Surrogate-model predictions

surrogate HSE06 run on α-Al2O3 (R-3c), vacancy of Al next to interstitial O finished: binding energy (positive if they attract) (v_Al(+2) + O_i(+1) → v_Al–O_i(+3)) = 1.71 eV